Estimates, from a fitted model

Columns: ML-estimated bandgap [eV]; ML-estimated rigidity modulus [GPa]
Fe₀.₉₂Cu₀.₀₈AgSe₂ = 0.30, 14.0
Bi₁.₀₃In₀.₉₇Se₃ = 0.93, 15.3
Na₂Al₀.₁In₁.₉SiS₆ = 3.32, 12.4
Nb2Tl3Li0.03Cu0.97Se12 = 0.84, 13.1
Mn₃Se₃O₁₀ = 4.11, 31.2
Ti₀.₉₄Co₀.₀₆S₃ = 0.93, 26.1
Ba₂Ga₂Se₅ = 2.42, 18.8
Ta0.99Nb0.01CoO4 = 2.19, 100
Cu1.9Co0.1GeO4 = 2.43, 49.9
BaCdGeSe₄ = 2.55, 15.7
Cs0.8Rb0.2Cu5Se3 = 1.11, 17.0
Ama2 SrHgGeS₄ = 3.03, 19.6
LiSnP = 0.90, 26.1
B₁.₉₈As₀.₀₂Te₃ = 1.31, 14.2
K₂As₃CuSe₆ = 1.44, 10.5
TiSe₃ = 0.53, 22.9